These calculated values have been blurred a little, so none is exact

hexagonal GaN, F interstitial next to substitutional Zn on the Ga site (Fᵢ–Zn_Ga) by approximate hybrid DFT (HSE06) (remark: Zn_Ga–F_i can rearrange into a lower defect; F_i can rearrange into a lower defect) -> E_b ((Zn_Ga-Fᵢ)× from Zn_Ga′ + Fᵢ•, positive means attraction) 0.89 eV